ML estimates for possibly hypothetical materials

With ML-RPBE, we obtain for the (100) facet of GeC2S2ClO [P-1] an OH adsorption energy using the revised PBE functional of Hammer, Hansen and Nørskov of 1.11 eV. With ML-r2SCAN meta-GGA, we obtain for MgTaIr2 [Pmmm] a predicted band gap of 0.00 eV.